These calculated values have been blurred a little, so none is exact

InGaAs2 [P-4m2], N hopping via vacancies, ordered zinc-blende, on As's site, paired with a vacancy of As, charge +1; approximate HSE06; migration barrier (along [1 0 0]): 2.66 eV